{"compound": "L21 Co2TiGa", "system": "(111) face", "method": "ML-r²SCAN", "electron work function [eV]": 3.60}
{"compound": "amorphous Ag67Si21Sn6Ge6 oxide", "method": "ML-r2SCAN+rVV10", "remark": "a learned potential made the glass", "material density [g/cm³]": 6.08}
{"compound": "La2Ni2Ge", "space_group": "#71", "method": "ML-r²SCAN", "bulk elastic modulus [GPa]": 82}
{"compound": "Bi14Mo5O36", "space_group": "#5", "method": "ML-r²SCAN", "shear modulus of elasticity [GPa]": 32.7}